These calculated values have been blurred a little, so none is exact

1. diamond cubic Si (space group Fd-3m), Ga on Si's site next to Te on Si's site: approximate HSE06 E_CBM - E(+1/0) -0.13 eV
2. m-HfO₂, (C_O–Ta_Hf) defect complex: approximate HSE06 association energy for C_O⁺¹ + Ta_Hf⁺¹ ⇌ (C_O–Ta_Hf)⁺² (> 0 is attractive) 0.49 eV
3. 4H-SiC (space group P6₃mc), (O_C–Fᵢ) defect complex: approximate HSE06 E(+1/0) - E_VBM 3.17 eV